Estimates from a network trained on simulations for known or invented materials (not first-principles results):

formula; space group; theory; shear modulus [GPa]
Na₂₁Se₄S₃; No. 216; ML-r2SCAN; 7
Ca2ThBe2Zn2Ge3O14; P1; ML-r2SCAN; 55